Within ML-HSE06 hybrid DFT, In4GeSiAs4 in P3m1 is found to have a predicted band gap of 0.52 eV.
Within ML-HSE06 on a learned potential's paths, Sr migration by the interstitial mechanism in Sr2SiSnP4 in P-1 (charge: 2, path: the easiest) is found to have a migration barrier of 0.60 eV.
Within ML-r2SCAN meta-GGA, Rb5ScO4 in Pmmn (at 300 kelvin) is found to have an isotopically pure lattice thermal conductivity of 1.06 W/(m K).
Within ML-r2SCAN+D3, amorphous GeAsSe (atomic ratio Ge:As:Se = 19:8:73) (remark: a learned potential made the glass) is found to have a formation energy of -0.10 eV/atom.
HgCdZn2S4 in I-42m was studied in ML-r2SCAN, averaged at 300 K, over all directions, where its mean hole mass equals 0.81 mₑ.
Within ML-r2SCAN meta-GGA, TaAg2Al5 in Pmma is found to have a bulk modulus of 117 GPa.
PbYF7 in P2_1 was studied in ML-HSE06 hybrid DFT, where its predicted band gap equals 4.97 eV.
Within an ML model of a dielectric-dependent hybrid+SOC, β-Al2S3/β-Al0.75In0.25GaO3 on a (−201) β-Al1.5In0.5O3 substrate (remark: this method failed a lab check) is found to have a hole barrier from the first layer into the second of -0.08 eV.
the amorphous SiO2/AgV interface was studied in ML-r2SCAN meta-GGA (remark: a learned potential made the glass), where its unrelaxed work of separation equals 0.29 J/m².
Within ML-r2SCAN+rVV10, cubic LaBi (100)/hexagonal BaAgSb (10-10) (remark: this method failed a lab check) is found to have a work of separation of 0.66 J/m².
The (10-1) surface of AgCrZrS4 in Cm (from the bulk band edges) was studied in ML-r2SCAN meta-GGA, where its ionization energy equals 5.78 eV.
Iron substituting for copper in copper aluminum oxide in P6_3/mmc was studied in ML-r2SCAN with HSE06 band edges (remark: further charges may be stable), where its transition level above valence band (+1/0) equals 1.52 eV.
Within ML-HSE06+D3, SnGeO3 in R-3 is found to have a predicted band gap of 2.96 eV.
P63/mmc Nd(0001) on R-3 MgPSe3(0001) was studied in ML-r2SCAN+rVV10 with HSE06 band edges (remark: this method failed a lab check; 4f levels left out), where its electron barrier equals 1.30 eV.
Within ML-r2SCAN+rVV10, TlHg3Cd3GeSb3Se12 in R3 (temperature: 300) is found to have a mean lattice thermal conductivity with one isotope of each element at 300 K by the Boltzmann equation in r2SCAN of 0.256 W/(m K).
Within ML-r2SCAN+rVV10, NbRuS4 in Imm2 is found to have an energy of formation of -0.86 eV/atom.
Within ML-HSE06 hybrid DFT, Gd3AuS6 in P-1 is found to have an electronic permittivity of 7.15.
sulfuric acid monohydrate in P2_1/c was studied in ML-r2SCAN+rVV10, where its mean electron mass equals 0.55 m_e.
Within ML-r2SCAN with HSE06 band edges, nitrogen substituting for oxygen in Rb3AsSeO3 in R3c (remark: further charges may be stable) is found to have a transition level above valence band (+1/0) of 0.92 eV.
ML PdS2 in contact with NiSi2 (110) was studied in ML-r2SCAN+rVV10, where its unrelaxed work of separation equals 0.71 J/m².
Sr2Pt4AlAs3 in P-4m2 was studied in ML-r2SCAN meta-GGA, where its shear modulus equals 30.1 GPa.
Cu4Si3GeSb8 in I-42d was studied in ML-r2SCAN+rVV10, where its energy of formation equals 0.12 eV/atom.
HfRh3Y (111) in Pm-3m was studied in ML-GGA-PBEsol, where its work function equals 4.09 eV.
Within ML-r2SCAN+rVV10, amorphous B–Si–Al–O–N (17.3 at.% B, 14.2 at.% Si, 7.9 at.% Al, 49.7 at.% O and 10.9 at.% N) (remark: a learned potential made the glass) is found to have a density of 2.26 g/cm³.
Within ML-r2SCAN+D3, amorphous GeSiSbTeSe (atomic ratio Ge:Si:Sb:Te:Se = 16:14:32:21:17) (remark: a learned potential made the glass) is found to have a predicted gap without tail states of 1.12 eV.
Within ML-r2SCAN meta-GGA, amorphous PdMo (atomic ratio Pd:Mo = 51:49) (remark: a learned potential made the glass) is found to have a density of 10.62 g/cm³.
Pb vacancy in Rb2HfGaPb2Au in I41/acd was studied in ML-r2SCAN with HSE06 band edges (remark: further charges may be stable), where its transition level above valence band (0/-1) equals 0.55 eV.
Within ML-r2SCAN meta-GGA, the (110) surface of CsNi5Ge3 in P4/mmm is found to have a surface energy of 0.81 J/m2.
Sn2YNbO6 in C2/c was studied in ML-r2SCAN meta-GGA, where its shear modulus equals 34.8 GPa.
Within ML-r2SCAN+rVV10, amorphous Ga–Ge–Sn–Zn–O (12.3 at.% Ga, 10.8 at.% Ge, 8.2 at.% Sn, 6 at.% Zn and 62.6 at.% O) (remark: a learned potential made the glass) is found to have a Young's modulus of 100 GPa.
a hexagonal Os (10-10) contact on orthorhombic Ba2ZnAs2 (110), lattice match 2 was studied in ML-r2SCAN+rVV10 with HSE06 band edges (remark: this method failed a lab check), where its electron barrier equals 0.26 eV.
amorphous Zr–Ta–O (15.4 at.% Zr, 15.4 at.% Ta and 69.2 at.% O) was studied in ML-r2SCAN meta-GGA (remark: a learned potential made the glass), where its static dielectric constant equals 21.3.